Machine-learning estimates, not calculations

{"compound": "alpha-Al2O3", "space_group": "R-3c", "system": "complex of a Zn atom occupying an Al site and a Cl interstitial", "method": "estimated HSE06", "remark": "shallow levels aren't counted", "transition level above valence band (+1/0) [eV]": 0.98}
{"compound": "bulk 2H-MoS2", "system": "nearest-neighbour configuration of substitutional Hf on the Mo site and substitutional F on the S site", "method": "ML-HSE06", "fixed-charge binding energy for F_S(0) + Hf_Mo(-2) → F_S–Hf_Mo(-2) [eV]": 0.78}
{"compound": "4H-SiC", "system": "W(i) carrying total charge +2", "method": "ML-HSE06", "migration barrier [eV]": 2.54}
{"compound": "rutile GeO2", "system": "complex of substitutional S on the O sublattice and a Sn_Ge substitution", "method": "surrogate HSE06", "complex binding energy for total charge 0 [eV]": -0.12}
{"compound": "alpha-SnO", "space_group": "P4/nmm", "system": "Ti_Sn-V_O pair", "method": "ML-estimated HSE06", "binding energy (positive if they attract) (Ti_Sn(0) + v_O(+2) → Ti_Sn–v_O(+2)) [eV]": 0.04}
{"compound": "Si-I", "system": "Cl_i-Cr_i pair", "method": "ML-estimated HSE06", "neutral complex dissociation energy [eV]": 1.07}
{"compound": "wurtzite ZnO", "space_group": "P63mc", "system": "nearest-neighbor pair of interstitial C and Li on the Zn site", "method": "ML-HSE06", "remark": "shallow levels aren't counted", "transition level below conduction band (0/-1) [eV]": 0.04}
{"compound": "wurtzite AlN", "space_group": "P63mc", "system": "B substituting for Al and substitutional Sn on the Al site side by side", "method": "ML-predicted HSE06", "fixed-charge binding energy for B_Al(0) + Sn_Al(-1) → B_Al–Sn_Al(-1) [eV]": 0.72}
{"compound": "monoclinic HfO2", "system": "La on Hf's site next to interstitial Co", "method": "estimated HSE06", "remark": "shallow levels aren't counted", "(+1/0) level measured from the valence band maximum [eV]": 3}
{"compound": "zircon-type HfSiO4", "system": "nearest-neighbour pair of one La atom in place of a host Hf atom and substitutional Sb on the Hf site", "method": "surrogate HSE06", "remark": "shallow levels aren't counted", "ε(-2/-3) above the valence band maximum [eV]": 6.81}
{"compound": "wurtzite GaN", "system": "nearest-neighbor pair of a chlorine atom at an interstitial site and a zinc atom occupying a gallium site", "method": "ML-HSE06", "remark": "shallow levels aren't counted", "ε(0/-1) referenced to the valence band edge [eV]": 2.94}
{"compound": "crystalline InGaZnO4, with Ga and Zn ordered in rows", "system": "extra Mn atom between lattice sites paired with a single Zn atom replacing Ga at nearest-neighbour distance", "method": "surrogate HSE06", "binding energy (positive if they attract) (Fermi level at mid-gap) [eV]": 1.33}
{"compound": "c-In2O3", "system": "substitutional Be on the In site as a nearest neighbour of the O_i defect", "method": "ML-estimated HSE06", "remark": "shallow levels aren't counted", "(+2/+1) level measured from the valence band maximum [eV]": 0.49}
{"compound": "2H-WSe2", "system": "Ti_W substitutional defect next to As at a site normally held by W", "method": "ML-estimated HSE06", "association energy for As_W(-1) + Ti_W(-1) → As_W–Ti_W(-2) [eV]": -0.24}
{"compound": "CdTe", "space_group": "F-43m", "system": "Ca migration by the interstitial mechanism, zinc-blende, charge +2", "method": "ML-HSE06", "rate-limiting migration barrier [eV]": 0.98}
{"compound": "β-Si3N4", "system": "I on N's site next to O on N's site", "method": "estimated HSE06", "binding energy for I_N(0) + O_N(+1) → I_N–O_N(+1) [eV]": 1.16}